Surrogate-model predictions

baddeleyite-type hafnia, Cd_Hf–Hf_i center; ML-predicted HSE06 hybrid DFT; E_bind ((Cd_Hf–Hf_i)•• formed from Cd_Hf′′ + Hf_i••••, energy cost of separating the pair): 2.96 eV